Neural-network predictions for real and hypothetical materials:

ML-r²SCAN predicts that the (100) surface of Dy8MgCu7O20 in P21 has a tensile surface stress τ averaged over in-plane directions of 0.7 N/m.
ML-r²SCAN gives the Cr6PuF12(10-11) surface in R-3 a tensile surface stress τ averaged over in-plane directions of 0.0 N/m.